Rough figures, taken from calculations and perturbed at random.

Within approximate r2SCAN meta-GGA, the pairing energy (positive = bound) for Ga(Ge)^{-1} + N(O)^{+4} ⇌ (Ga(Ge)–N(O))^{+3} for Ga on Ge's site next to N on O's site in rutile GeO2 (P42/mnm) (remark: Ga_Ge–N_O(+3) has rearranged away from the named sites; the host may rearrange around N_O(+4)) comes to 3.2 eV.
Q: What is the approximate HSE06 hybrid DFT pairing energy (positive = bound) for Fermi energy at mid-gap for a defect pair of an oxygen atom occupying a sulfur lattice site and a tantalum atom occupying a molybdenum lattice site in molybdenite (MoS2) (No. 194)? A: 0.09 eV.
Method: approximate HSE06 hybrid DFT; property: pairing energy (positive = bound) for Si(Zr)^{-1} + Si(Zr)^{-1} ⇌ (Si(Zr)–Si(Zr))^{-2}; structure: a defect pair of a silicon atom occupying a zirconium lattice site and a silicon atom occupying a zirconium lattice site in baddeleyite (ZrO2) (remark: some electrons of Si_Zr–Si_Zr(-2) may be the host's own); value: 1.5 eV.
We report the approximate r2SCAN meta-GGA pairing energy (positive = bound) for In(Ga)^{0} + Va(Ga)^{-1} ⇌ (In(Ga)–Va(Ga))^{-1} for a defect pair of an indium atom occupying a gallium lattice site and a vacant gallium site in β-Ga2O3 (remark: In_Ga–v_Ga can rearrange into a lower defect; v_Ga can rearrange into a lower defect) as about -0.01 eV.
Within approximate HSE06 hybrid DFT, the pairing energy (positive = bound) for Hf(Y)^{+1} + N(O)^{+2} ⇌ (Hf(Y)–N(O))^{+3} for a defect pair of a hafnium atom occupying an yttrium lattice site and a nitrogen atom occupying an oxygen lattice site in cubic Y2O3 comes to about -0.31 eV.
